Estimated by a model fitted to DFT

Cs2PtCl6 (110) [Fm-3m] grown on HfO2 (100) [P4_2/nmc] by ML-predicted r²SCAN+rVV10 -> work of separation per unit area 0.4 J/m2
SnWO4 (010) [Pnna] grown on Sr3V2O8 (0001) [R-3m] by ML-predicted r²SCAN+rVV10 -> work of separation per unit area 0.6 J/m2
P6/mmm TaB2(10-11) on Fm-3m Li3Sb(110) by ML-predicted r²SCAN+rVV10 (remark: this method failed a lab check: work of separation) -> work of separation per unit area 1.4 J/m2
TaO2 (100) [P4_2/mnm] grown on Cr3C (010) [Pnma] by ML-predicted r²SCAN+rVV10 -> work of separation per unit area 3 J/m2